Estimates for ideal, clean interfaces

At the estimated r2SCAN+rVV10 level, Heusler Co2MnSn(110) on pyrite-type PdAs2(110) shows a work of separation of 2.71 J/m2.
According to estimated r2SCAN+rVV10, R-3m GaGeTe(0001) on P63/mmc Na3Sb(0001) has a work of separation of 0.29 J/m2.
At the estimated r2SCAN+rVV10 level, C15 NdMg2(111) on hexagonal Ti2InN(0001) shows a work of separation of 2.91 J/m2.
According to estimated r2SCAN+rVV10, I4/mmm In(001) on Fm-3m Rb2SnCl6(100) (remark: this method failed a lab check: work of separation) has a work of separation of 0.19 J/m2.
According to estimated r2SCAN+rVV10, Fm-3m Co(100) on P63/mcm Ti5Si3(10-10) has a work of separation of 5.24 J/m2.
At the estimated r2SCAN+rVV10 level, tetragonal FePt(101) on cubic BaO(100) (remark: this method failed a lab check: work of separation) shows a work of separation of 0.71 J/m2.
At the estimated r2SCAN+rVV10 level, tetragonal TiAl(001) on InSe(0001) [P6_3/mmc] (remark: this method failed a lab check: work of separation) shows a work of separation of 2.71 J/m2.
According to estimated r2SCAN+rVV10, cubic Ca(110) on rhombohedral RbLuSe2(11-20) (remark: this method failed a lab check: work of separation) has a work of separation of 0.73 J/m2.